Predictions of a model fitted to DFT for known or invented materials (not calculations)

Compound  Symmetry  Case  Theory  Remark  Result
LuS(100) (Fm-3m)/Ba2PdF6(100) (Cmce) Schottky contact  -  -  ML-r²SCAN+rVV10 with HSE06 band edges  this method failed a lab check  electron barrier 1.07 eV
Nb7MoN12  Pm  -  ML-r²SCAN  -  predicted band gap 0.00 eV
non-crystalline (ZnO)0.667(Na2O)0.2(Al2O3)0.133  -  -  ML-r²SCAN  a learned potential made the glass  static dielectric constant 9.6
CaLa5Mg6(10-1) slab  C2/m  -  ML-r²SCAN+rVV10  -  surface energy 0.93 J/m²
amorphous La61Cu39 oxide  -  -  ML-r²SCAN+rVV10  a learned potential made the glass  Young's modulus 76 GPa
a-Fe60Co5B14P21 (at.%)  -  -  ML-r²SCAN  a learned potential made the glass  formation energy -0.10 eV/atom
FeAuZn4  F-43m  -  ML-r²SCAN  -  plasma frequency 3.46 eV
Li2Se(110) (Fm-3m)/ZnS(110) (F-43m) interface  -  -  ML-r²SCAN+rVV10 with HSE06 band edges  -  valence offset (film less substrate) 0.07 eV
Ir in Ni at 650 K  -  -  ML-r²SCAN  -  free energy of segregation to grain boundaries -0.21 eV
Ti2Se(PSe4)2·2H2O  P-1  -  ML-r²SCAN  -  hole mass 2.45 m_e
non-crystalline (HfO2)0.57(SrO)0.19(BaO)0.17(SiO2)0.07  -  -  ML-r²SCAN with HSE06's shift  a learned potential made the glass; this method failed a lab check  predicted Tauc gap 5.50 eV
K2TeCl6  P-31m  (0001) surface  ML-r²SCAN+rVV10  -  ionization energy 6.94 eV
non-crystalline Ge24Si9Te47Se20 (at.%)  -  -  ML-r²SCAN+D3  a learned potential made the glass  formation energy -0.04 eV/atom
Ba2PBr  P21/c  -  ML-HSE06+D3  -  formation energy -1.74 eV per atom
Ru3Ir/HfSiO4  -  -  ML-r²SCAN  a learned potential made the glass; this method failed a lab check  effective work function 4.69 eV
Cs2Nb3F9  Cc  -  ML-DD-r²SCANH with spin-orbit coupling  -  predicted band gap 3.62 eV